Within ML-HSE06 + SOC, an InAs<sub>0.875</sub>Sb<sub>0.125</sub>/In<sub>0.0625</sub>Al<sub>0.9375</sub>As<sub>0.875</sub>Sb<sub>0.125</sub> heterostructure, (001) orientation, at the in-plane lattice constant of InP is found to have a predicted first layer's gap of 0.17 eV.
a Hg<sub>0.5</sub>Mg<sub>0.5</sub>S<sub>0.8125</sub>Se<sub>0.1875</sub>/MgSe<sub>0.6875</sub>Te<sub>0.3125</sub> heterostructure, (001) orientation, at the in-plane lattice constant of ZnTe was studied in ML-HSE06 + SOC, where its predicted first layer's gap equals 1.6 eV.